Estimates for ideal, clean interfaces

compound & method & remark & W$_{sep}$ [J m-2] \\
\hline
Fm$\bar{3}$m Ac(110)/I4/mcm CuAl$_2$(110) junction & ML-estimated r²SCAN+rVV10 & - & 2.22 \\
P6$_3$/mmc Pt$_2$B(0001)/P2$_1$2$_1$2$_1$ GeF$_2$(101) junction & ML-estimated r²SCAN+rVV10 & this method failed a lab check: work of separation & 1.22 \\
P63/mmc Er(10-10) on I4/mcm Zr2Si(211) & ML-estimated r²SCAN+rVV10 & - & 2.74 \\
P6/mmm HfB2(10-11) on Im-3m Nb(111) & ML-estimated r²SCAN+rVV10 & - & 4.13 \\
Im$\bar{3}$m Cr(110)/F$\bar{4}$3m NbRuSb(100) junction & ML-estimated r²SCAN+rVV10 & this method failed a lab check: work of separation & 2.77 \\
P21/m Pt6Si5(001) on Fm-3m Pd(110) & ML-estimated r²SCAN+rVV10 & - & 4.31 \\
P2$_1$/m TaS$_3$(10$\bar{2}$)/Pnma NiGe(001) junction & ML-estimated r²SCAN+rVV10 & - & 0.82 \\
Pm$\bar{3}$m PrHg(110)/I$\bar{4}$2d CuInS$_2$(110) junction & ML-estimated r²SCAN+rVV10 & this method failed a lab check: work of separation & 1.87 \\